Estimates, from a fitted model

Columns: ML-estimated band gap [eV]; ML-estimated elastic modulus [GPa]
SiBaAg2Se3O: 2.03 46.2
cadmium zinc molybdenum oxide CdZnMo5O14: 1.48 132
magnesium tin arsenide MgSnAs2 (space group I-42d): 1.12 60
aluminum indium arsenide Al0.02In0.98As: 0.44 71
ScBa2PS6: 2.46 62
WHg3Br10Se: 2.47 18.4
tantalum tungsten oxide TaW2O6: 0.69 277
Ca5O22P6Sn: 6.01 100
Eu0.5Ba0.5TmCuS3: 1.94 87
GaSe0.15Te0.85: 1.54 42.5
zinc manganese gallium selenide Zn0.91Mn0.09Ga2Se4: 2.41 65
Ca2ZrMn2Se8: 1.08 54
Na2Ir0.2Si0.8O3: 2.34 77
SbSe0.02Te0.98Cl: 1.41 30.4
Ti0.83Ge0.17O2: 3.12 230
Ga0.64Cu0.612Ag0.068Ge0.35Te2: 0.72 52
Tb4InYS9: 2.10 89
Li0.46Na0.54AsSe2: 1.57 31.2
S3Ag6Mo5O27: 3.03 39.2
samarium manganese ruthenium oxide SmMn0.95Ru0.05O3: 1.25 170
CdSe0.38S0.62: 2.06 47.3
Ba8SiSe6: 1.41 47.7
NiNaClO6: 2.19 48.6
K3AsS4: 3.07 17.2